Machine-learning estimates, not calculations

| Formula | Symmetry | Case | Functional | Remark | Result |
|---|---|---|---|---|---|
| β-Si3N4 | - | nearest-neighbor pair of Zr in place of one Si atom and a Li atom occupying a Si site | ML-estimated HSE06 | shallow levels aren't counted | -2/-3 charge-state transition energy above the VBM 2.52 eV |
| HfZrO4 | Pc | nearest-neighbor pair of Y substituting for Zr and substitutional P on the Zr sublattice, an ordered alloy | surrogate HSE06 | shallow levels aren't counted | 0/-2 charge-state transition energy above the VBM 4.5 eV |
| BN | F-43m | Se on N's site next to interstitial Li | ML-estimated HSE06 | shallow levels aren't counted | E(+2/0) − E_VBM 4.09 eV |
| wurtzite AlN | P63mc | Sr atom occupying an Al site beside Li on the Al site | surrogate HSE06 | shallow levels aren't counted | energy of the 0/-1 transition above the valence band top 1.72 eV |